Surrogate-model predictions

Sc3InN(111) deposited on YbIn(111) by ML-estimated r2SCAN+rVV10 -> work of separation per unit area 2.41 J m⁻²
ZrRu(110) deposited on V5Si3(110) by ML-estimated r2SCAN+rVV10 -> work of separation per unit area 4.36 J m⁻²
Nb(100) deposited on ZnTe(110) by ML-estimated r2SCAN+rVV10 (remark: this method failed a lab check: work of separation) -> work of separation per unit area 2.09 J m⁻²
P-3m1 SiTe2(10-10) on P63/mmc SrAgP(0001) by ML-estimated r2SCAN+rVV10 (remark: this method failed a lab check: work of separation) -> work of separation per unit area 1.13 J m⁻²
Nb3B2(100) deposited on Pd2Ge(10-10) by ML-estimated r2SCAN+rVV10 -> work of separation per unit area 3.6 J m⁻²
Ti6Ge5(010) deposited on YB4(001) by ML-estimated r2SCAN+rVV10 -> work of separation per unit area 3.28 J m⁻²
Mg(10-10) deposited on TiIr3(111) by ML-estimated r2SCAN+rVV10 -> work of separation per unit area 3.1 J m⁻²
NiSb2(010) deposited on SrPd5(10-10) by ML-estimated r2SCAN+rVV10 -> work of separation per unit area 2.89 J m⁻²
Ti6Ge5(110) deposited on TiSe(10-10) by ML-estimated r2SCAN+rVV10 -> work of separation per unit area 1.74 J m⁻²
I4/mmm Mn2Au(001) on P63/mmc Zn(0001) by ML-estimated r2SCAN+rVV10 -> work of separation per unit area 2.49 J m⁻²
LaPd3(100) deposited on GaAs(110) by ML-estimated r2SCAN+rVV10 (remark: this method failed a lab check: work of separation) -> work of separation per unit area 2.01 J m⁻²
LaB6(111) deposited on Rb2Se(111) by ML-estimated r2SCAN+rVV10 (remark: this method failed a lab check: work of separation) -> work of separation per unit area 0.8 J m⁻²
SbI3(0001) deposited on Nd2O3(0001) by ML-estimated r2SCAN+rVV10 -> work of separation per unit area 0.31 J m⁻²
BaSrTi2O6(100) [perovskite (110)] deposited on NdRhO3(100) by ML-estimated r2SCAN+rVV10 -> work of separation per unit area 2.97 J m⁻²
hexagonal NbN(10-10) deposited on TaSb2(20-1) by ML-estimated r2SCAN+rVV10 -> work of separation per unit area 1.07 J m⁻²
Ni2Si(001) deposited on AgBr(110) by ML-estimated r2SCAN+rVV10 (remark: this method failed a lab check: work of separation) -> work of separation per unit area 1.43 J m⁻²
TaB2(10-11) deposited on Pb(111) by ML-estimated r2SCAN+rVV10 -> work of separation per unit area 1.45 J m⁻²
I4/m Ti5Se4(100) on Fm-3m ThO2(110) by ML-estimated r2SCAN+rVV10 (remark: this method failed a lab check: work of separation) -> work of separation per unit area 0.69 J m⁻²
bcc W(100) deposited on Pd4S(001) by ML-estimated r2SCAN+rVV10 -> work of separation per unit area 5.49 J m⁻²
Y(0001)/calcite-structured MgCO3(10−14) interface by ML-estimated r2SCAN+rVV10 (remark: this method failed a lab check: a work of adhesion's change between two substrates) -> interface separation energy 0.82 J m⁻²
BaH2(001) deposited on GeS(100) by ML-estimated r2SCAN+rVV10 -> work of separation per unit area 0.51 J m⁻²
Ta(110) deposited on InVO4(011) by ML-estimated r2SCAN+rVV10 (remark: this method failed a lab check: work of separation) -> work of separation per unit area 2.87 J m⁻²
V(110) deposited on TaIr3(100) by ML-estimated r2SCAN+rVV10 -> work of separation per unit area 6.28 J m⁻²
Pb(111)/BaO-terminated cubic perovskite-structured BaZrO3(001) interface by ML-estimated r2SCAN+rVV10 (remark: this method failed a lab check: a work of adhesion's change between two substrates) -> interface separation energy 0.56 J m⁻²